Estimated by a model fitted to DFT

BaSnO₃ (110) covered by YGe₃ (010); ML-r2SCAN+rVV10 (remark: this method failed a lab check: work of separation); work of separation per unit area 2.46 J/m2
P63/mcm Zr5Al3C(10-11) on P63/mmc V2GaC(0001); ML-r2SCAN+rVV10; work of separation per unit area 3.94 J/m2
Cu₂GeTe₃ (101) covered by TiRu (111); ML-r2SCAN+rVV10; work of separation per unit area 3.35 J/m2
Pd₂Si (101̄0) covered by Ru (101̄1); ML-r2SCAN+rVV10; work of separation per unit area 4.26 J/m2
Ag (100) covered by MnAs (101̄0); ML-r2SCAN+rVV10; work of separation per unit area 1.51 J/m2
Cu₂ZnSiTe₄ (001) covered by KCl (100); ML-r2SCAN+rVV10; work of separation per unit area 0.33 J/m2
Re (101̄0) covered by RuB₂ (001); ML-r2SCAN+rVV10; work of separation per unit area 6.34 J/m2
cubic CuI (111)A covered by KInTe₂ (100); ML-r2SCAN+rVV10; work of separation per unit area 0.36 J/m2
TiRu (100) covered by Ta (100); ML-r2SCAN+rVV10; work of separation per unit area 4.82 J/m2
NdScO₃ (100) covered by MgPd (110); ML-r2SCAN+rVV10 (remark: this method failed a lab check: work of separation); work of separation per unit area 1.55 J/m2
KLuS₂ (0001) covered by Bi₂O₂Te (101); ML-r2SCAN+rVV10; work of separation per unit area 0.71 J/m2
ilmenite-type CaSnO₃ (0001) covered by Te₂O₅ (100); ML-r2SCAN+rVV10; work of separation per unit area 0.89 J/m2
Sr (001)–ZnTiO₃ (0001) (ilmenite structure) interface; ML-r2SCAN+rVV10 (remark: this method failed a lab check: a work of adhesion's change between two substrates); interface separation energy 1.9 J/m2
NdCd (100) covered by Hf₃Te₂ (001); ML-r2SCAN+rVV10; work of separation per unit area 1.79 J/m2
Fd-3m LiGa(110) on Fm-3m HfN(100); ML-r2SCAN+rVV10; work of separation per unit area 1.6 J/m2
MgF₂ (110) covered by GdInO₃ (101̄0); ML-r2SCAN+rVV10; work of separation per unit area 1.06 J/m2
CrSBr (001) covered by LaOF (100); ML-r2SCAN+rVV10; work of separation per unit area 0.32 J/m2
Sr₃P₄ (100) covered by Fe₃O₄ (100); ML-r2SCAN+rVV10 (remark: this method failed a lab check: work of separation); work of separation per unit area 1.12 J/m2
CuS (0001) covered by Hf (101̄0); ML-r2SCAN+rVV10; work of separation per unit area 4.04 J/m2
RbTmS₂ (101̄1) covered by CuAl₂ (101); ML-r2SCAN+rVV10 (remark: this method failed a lab check: work of separation); work of separation per unit area 0.85 J/m2
BaWO₄ (001) covered by YPd₃ (100); ML-r2SCAN+rVV10 (remark: this method failed a lab check: work of separation); work of separation per unit area 1.23 J/m2
KSnAs (101̄0) covered by CaPtO₃ (011); ML-r2SCAN+rVV10; work of separation per unit area 1.57 J/m2
P4/mmm BaNb4O6(100) on Cmc21 Ag5SbS4(010); ML-r2SCAN+rVV10 (remark: this method failed a lab check: work of separation); work of separation per unit area 1.74 J/m2
BaF₂ (110) covered by Ni₃N (101̄1); ML-r2SCAN+rVV10 (remark: this method failed a lab check: work of separation); work of separation per unit area 1.09 J/m2
RuAs₂ (001) covered by ilmenite-type CaSnO₃ (011̄2); ML-r2SCAN+rVV10; work of separation per unit area 1.71 J/m2
Sn (100) covered by MoSi₂ (101); ML-r2SCAN+rVV10; work of separation per unit area 1.76 J/m2
P4/mmm NbRu(111) on C2/m Ni3Sn4(100); ML-r2SCAN+rVV10; work of separation per unit area 4.03 J/m2
P4/nmm PbClF(001) on P63/mmc AgCoO2(0001); ML-r2SCAN+rVV10; work of separation per unit area 0.61 J/m2
Fm-3m GeTe(100) on P-3m1 MgCl2(0001); ML-r2SCAN+rVV10; work of separation per unit area 0.2 J/m2
TiSe₂ (0001) covered by TaMoN (001); ML-r2SCAN+rVV10; work of separation per unit area 1.36 J/m2
Ba (110)–N-terminated Ta₂N (0001) (ε-Fe2N structure) interface; ML-r2SCAN+rVV10 (remark: this method has passed no lab check, and failed one on pairs that react); interface separation energy 2.18 J/m2
Cu₃TaS₄ (110) covered by Rb₂Se (110); ML-r2SCAN+rVV10; work of separation per unit area 1.2 J/m2